## tetragonal Pt9Mg2Pr (P4/mmm, No. 123), single Mg ↔ Pr site swap, charge: 0
ML-r2SCAN meta-GGA results
E_f (close antisite pair): -0.29 eV

## tetragonal Pb4TcRu3Pm2 (P-4m2, No. 115), single Ru ↔ Tc site swap, charge: 0
ML-r2SCAN meta-GGA results
E_f (close antisite pair): -0.17 eV

## cubic WPdBa2O6 (Fm-3m, No. 225), single Pd ↔ W site swap, charge: 0
ML-r²SCAN+U results
E_f (close antisite pair): 3.56 eV

## orthorhombic GaTb3Te2 (Immm, No. 71), single Tb ↔ Te site swap, charge: 0
ML-r2SCAN meta-GGA results
E_f (close antisite pair): 5.11 eV

## Bi3SbS6 (P21/m), Bi and Sb on each other's sites, charge: 0
ML-r²SCAN+rVV10 results
E_f (close antisite pair): -0.05 eV

## tetragonal TiY2Si2 (P4/mbm, No. 127), single Ti ↔ Si site swap, charge: 0
ML-r2SCAN meta-GGA results
E_f (close antisite pair): 2.71 eV

## SrCaMgP2 (Cmc21), P and Sr on each other's sites, charge: 0
ML-r²SCAN+rVV10 results
E_f (close antisite pair): 5.65 eV

## orthorhombic Pt3Ta (Pmmn, No. 59), single Ta ↔ Pt site swap, charge: 0
ML-r2SCAN meta-GGA results
E_f (close antisite pair): 2.36 eV

## monoclinic Sn2Au2Sr (P2_1/m, No. 11), single Sn ↔ Au site swap, charge: 0
ML-r2SCAN meta-GGA results
E_f (close antisite pair): 0.72 eV

## cubic Mo10PbB3 (Fm-3m, No. 225), single Mo ↔ Pb site swap, charge: 0
ML-r2SCAN meta-GGA results
E_f (close antisite pair): 1.03 eV

## orthorhombic Ag2GeTe3 (Cmc2_1, No. 36), single Ag ↔ Ge site swap, charge: 0
ML-r2SCAN meta-GGA results
E_f (close antisite pair): 1.32 eV

## cubic Rh4SnCoSe8 (F-43m, No. 216), single Co ↔ Sn site swap, charge: 0
ML-r2SCAN meta-GGA results
E_f (close antisite pair): 0.70 eV

## rhombohedral ordered AlAs0.5P0.5 (R3m, No. 160), single As ↔ Al site swap, charge: 0
ML-r2SCAN meta-GGA results
E_f (close antisite pair): 3.21 eV

## monoclinic O3F8 (P2_1/c, No. 14), single O ↔ F site swap, charge: 0
ML-r²SCAN+rVV10 results
E_f (close antisite pair): 0.78 eV

## hexagonal TaNb4S8 (P6_3/mmc, No. 194), single Nb ↔ Ta site swap, charge: 0
ML-r2SCAN meta-GGA results
E_f (close antisite pair): 0.56 eV

## trigonal RhAcLi2H8 (P-3m1, No. 164), single H ↔ Rh site swap, charge: 0
ML-r²SCAN+rVV10 results
E_f (close antisite pair): 2.72 eV

## orthorhombic NaCs3Ge2Si2 (Pnma, No. 62), single Na ↔ Si site swap, charge: 0
ML-r2SCAN meta-GGA results
E_f (close antisite pair): 1.33 eV

## hexagonal GaV4MgC2 (P-6m2, No. 187), single Mg ↔ V site swap, charge: 0
ML-r2SCAN meta-GGA results
E_f (close antisite pair): 1.93 eV

## austenitic GaMnNi2, single Ga ↔ Mn site swap, charge: 0
ML-r2SCAN meta-GGA results
E_f (close antisite pair): 0.55 eV

## orthorhombic SnCa2GeN4 (Pmn2_1, No. 31), single Ge ↔ Sn site swap, charge: 0
ML-r2SCAN meta-GGA results
E_f (close antisite pair): 0.30 eV

## orthorhombic Zr32N43 (Cccm, No. 66), single N ↔ Zr site swap, charge: 0
ML-r2SCAN meta-GGA results
E_f (close antisite pair): 8.05 eV

## SrCu3Ga (Imma), Cu and Sr on each other's sites, charge: 0
ML-r2SCAN meta-GGA results
E_f (close antisite pair): 2.75 eV

## monoclinic Ta3NdO9 (P2_1/m, No. 11), single Nd ↔ Ta site swap, charge: 0
ML-r2SCAN meta-GGA results
E_f (close antisite pair): 4.52 eV

## tetragonal BeSiAs2 (I-42d, No. 122), single Be ↔ Si site swap, charge: 0
ML-r2SCAN meta-GGA results
E_f (close antisite pair): 0.96 eV

## tetragonal Sn14Ag14NiCa7 (I4/mmm, No. 139), single Ag ↔ Sn site swap, charge: 0
ML-r2SCAN meta-GGA results
E_f (close antisite pair): 0.18 eV

## cubic nickel disilicide (Fm-3m, No. 225), single Ni ↔ Si site swap, charge: 0
ML-r2SCAN meta-GGA results
E_f (close antisite pair): 1.99 eV

## rhombohedral Au5Ag2AlCa5 (R-3m, No. 166), single Al ↔ Ca site swap, charge: 0
ML-r2SCAN meta-GGA results
E_f (close antisite pair): 1.16 eV

## triclinic Zn2BeMg3S6 (P1, No. 1), single Zn ↔ S site swap, charge: 0
ML-r²SCAN+rVV10 results
E_f (close antisite pair): 5.97 eV

## cubic gallium monoarsenide (F-43m, No. 216), single Ga ↔ As site swap, charge: 0
ML-r2SCAN meta-GGA results
E_f (close antisite pair): 2.27 eV

## orthorhombic stannous sulfide (Pnma, No. 62), single S ↔ Sn site swap, charge: 0
ML-r²SCAN+rVV10 results
E_f (close antisite pair): 3.72 eV

## orthorhombic Ba2As2O5 (Pnma, No. 62), single As ↔ Ba site swap, charge: 0
ML-r2SCAN meta-GGA results
E_f (close antisite pair): 3.52 eV

## rhombohedral TlAsO3 (R-3, No. 148), single As ↔ Tl site swap, charge: 0
ML-r2SCAN meta-GGA results
E_f (close antisite pair): 3.88 eV